Estimated by a model fitted to DFT

## monoclinic HfO2, nearest-neighbor pair of an extra, interstitial fluorine atom and molybdenum in place of one hafnium atom
ML-estimated HSE06 results
binding energy of the +1 complex: 0.6 eV

## quartz (SiO2) in P3221, interstitial Na and an extra Na atom between lattice sites on neighbouring sites
ML-predicted HSE06 results
neutral-state association energy: 3.46 eV

## hafnon, HfSiO4, Be on Hf's site next to N on O's site
surrogate HSE06 results
energy lowering upon pairing, Be_Hf(0) + N_O(+1) → Be_Hf–N_O(+1): 4.12 eV

## silicon, interstitial H and the Cr_i defect side by side
estimated HSE06 results
pair binding energy at total charge +1: 1.21 eV

## zinc-blende InP, Ge on In's site next to interstitial Li
ML-predicted HSE06 results
binding energy in the neutral charge state: -0.36 eV

## InGaZnO4 in P2/m, vacancy of In next to a vacancy of Zn, an ordered alloy
estimated HSE06 results
binding energy evaluated at the valence band's top: 1.02 eV

## CaF2 in Fm-3m, extra Co atom between lattice sites next to a single Ba atom replacing Ca
ML-predicted HSE06 results
binding energy of the -1 complex: 0.34 eV

## MgO in Fm-3m, single O vacancy and an empty Mg lattice site on neighbouring sites
ML-estimated HSE06 results
binding energy (positive if they attract) (v_Mg(-2) + v_O(+1) → v_Mg–v_O(-1)): 1.29 eV

## rutile TiO2 in P42/mnm, Br occupying one O site and the Al_Ti substitutional defect on neighbouring sites
surrogate HSE06 results
reaction energy gain for Al_Ti(0) + Br_O(+3) → Al_Ti–Br_O(+3): 0.7 eV

## quartz-type GeO2, complex of C in place of one O atom and a C atom occupying an O site
surrogate HSE06 results
reaction energy gain for C_O(+1) + C_O(+2) → C_O–C_O(+3): 2.78 eV

## wurtzite AlN, one Sr atom in place of a host Al atom paired with one Sc atom in place of a host Al atom at nearest-neighbour distance
ML-estimated HSE06 results
complex binding energy with E_F at the conduction band's bottom: 0 eV

## monoclinic ZrO2, Co interstitial paired with the W_Zr substitutional defect at nearest-neighbour distance
ML-predicted HSE06 results
E_B (neutral): 0.47 eV